These calculated values have been blurred a little, so none is exact

{"compound": "sapphire (Al2O3)", "system": "C_Al-H_i complex", "method": "approximate HSE06", "remark": "C_Al–H_i(-2) has rearranged away from the named sites", "transition level above valence band (0/-2) [eV]": 5.39}
{"compound": "monoclinic HfO2", "space_group": "P21/c", "system": "Sc on Hf's site next to Ti on Hf's site", "method": "approximate HSE06", "transition level above valence band (-2/-3) [eV]": 5.35}
{"compound": "Cu2O", "space_group": "Pn-3m", "system": "bromine migration by the interstitial mechanism, cuprite, charge +1", "method": "approximate r2SCAN", "remark": "The lowest form's or the saddle's largest moves, in the smaller cell and then in HSE06, add up to over 0.8 Å, so HSE06's value is less sure; At the lowest form the closed shell isn't the lowest electronic state; In r2SCAN, at the lowest form, the triplet lies only +0.01 eV from the closed shell before it relaxes, and no path was calculated in it", "kinetic barrier to long-range diffusion (in all three dimensions) [eV]": 0.05}
{"compound": "beta-Ga2O3", "space_group": "C2/m", "system": "1NN complex of one Al atom in place of a host Ga atom with Li at a site normally held by Ga", "method": "approximate HSE06", "binding energy (Fermi level at the host's own trapped hole's level) [eV]": 0.13}
{"compound": "hafnon, HfSiO4", "system": "interstitial Co with charge 0, unpaired electrons: 1", "method": "approximate HSE06", "migration barrier (along [0 0 1]) [eV]": 0.53}
{"compound": "GeO2", "system": "Ni_int, q = +1, α-quartz, unpaired electrons: 1", "method": "approximate HSE06", "long-range migration barrier (along [0 0 1]) [eV]": 0.17}
{"compound": "rhombohedral LaAlO3", "system": "Mg at an Al site next to a V_La vacancy", "method": "approximate HSE06", "binding energy (Fermi level at the conduction band's bottom) [eV]": -0.39}
{"compound": "litharge-type SnO", "system": "In occupying one Sn site and one K atom in place of a host Sn atom side by side", "method": "approximate HSE06", "location of ε(0/-2) above the valence band edge [eV]": 0.38}
{"compound": "monoclinic ZrO2", "system": "Al_Zr-N_O pair", "method": "approximate HSE06", "pair binding energy (Al_Zr(-1) + N_O(+4) → Al_Zr–N_O(+3)) [eV]": 2.61}
{"compound": "bixbyite In2O3", "system": "one W atom in place of a host In atom paired with one Sn atom in place of a host In atom at nearest-neighbour distance", "method": "approximate HSE06", "transition level above valence band (+4/+3) [eV]": 2.29}
{"compound": "HfZrO4", "space_group": "Pc", "system": "La_Zr-Ti_Hf pair, an ordered alloy", "method": "approximate HSE06", "-1/-2 level relative to the VBM [eV]": 4.13}
{"compound": "c-Si", "system": "complex of Sn on the Si site and a Cl_i interstitial", "method": "approximate HSE06", "remark": "Sn_Si–Cl_i(+1) is lower with its parts further apart", "equilibrium binding energy at mid-gap [eV]": 0.22}
{"compound": "C", "space_group": "Fd-3m", "system": "Sn_C-H_i pair", "method": "approximate HSE06", "binding energy evaluated at the valence band's top [eV]": 1.25}
{"compound": "InGaZnO4", "space_group": "P2/m", "system": "W in place of one In atom beside N replacing an O atom, an ordered alloy", "method": "approximate HSE06", "neutral complex dissociation energy [eV]": 1.79}
{"compound": "wurtzite AlN", "system": "Si on the Al site next to a vacant Al site", "method": "approximate HSE06", "remark": "v_Al can rearrange into a lower defect", "binding energy (positive if they attract) (Si_Al(+1) + v_Al(-1) → Si_Al–v_Al(0)) [eV]": 1.25}
{"compound": "4H-SiC", "space_group": "P63mc", "system": "complex of the Si monovacancy and one Ga atom in place of a host Si atom at nearest-neighbour separation", "method": "approximate HSE06", "remark": "Ga_Si–v_Si(0) can rearrange into a lower defect; Ga_Si–v_Si can rearrange into a lower defect; v_Si can rearrange into a lower defect", "complex binding energy, Ga_Si(0) + v_Si(0) → Ga_Si–v_Si(0) [eV]": 0.56}
{"compound": "YOF", "system": "diffusing Ga interstitials in charge state +3, rhombohedral", "method": "approximate r2SCAN", "remark": "In r2SCAN a form with the displaced host atom further from the guest, or the host further rearranged, lies up to 0.4 eV below the lowest compact form; In r2SCAN the search met a form with two or more host atoms on other elements' sites, 2.1 eV under the path's top", "hopping barrier for long-range diffusion (within the (0 0 1) plane) [eV]": 1.92}
{"compound": "fluorite CaF2", "system": "complex of La at a site normally held by Ca and the Y-on-Ca substitution at nearest-neighbour separation", "method": "approximate HSE06", "remark": "the host may rearrange around La_Ca–Y_Ca(0); the host may rearrange around La_Ca(-1)", "binding energy for La_Ca(-1) + Y_Ca(+1) → La_Ca–Y_Ca(0) [eV]": 0.82}
{"compound": "wurtzite ZnO", "space_group": "P63mc", "system": "F_O substitution beside Cl replacing an O atom", "method": "approximate HSE06", "binding energy in the neutral charge state [eV]": -0.51}
{"compound": "BeO", "space_group": "P63mc", "system": "Zr atom at an interstitial site [+2], wurtzite", "method": "approximate r2SCAN", "remark": "If the spin changes on the way, to 2 unpaired electrons, the barrier in r2SCAN could be as low as 1.98 eV", "migration enthalpy (within the (0 0 1) plane) [eV]": 1.75}